Estimated by a model fitted to DFT

1. monoclinic HfO2, Re on the Hf sublattice adjacent to substitutional C on the O site: ML-estimated HSE06 (remark: shallow levels aren't counted) location of ε(0/-1) above the valence band edge 3.4 eV
2. 4H-SiC, complex of silver at a carbon site and gallium on the silicon site: ML-HSE06 (remark: shallow levels aren't counted) ε(+1/0) referenced to the valence band edge 0.93 eV
3. baddeleyite (ZrO2), Ge_Zr-P_Zr complex: estimated HSE06 (remark: shallow levels aren't counted) transition level for -3/-5 relative to the VBM 5.19 eV
4. orthorhombic Si2N2O, 1NN complex of the N_i defect with N at an interstitial site: surrogate HSE06 (remark: shallow levels aren't counted) ε(0/-1) − E_V 3.32 eV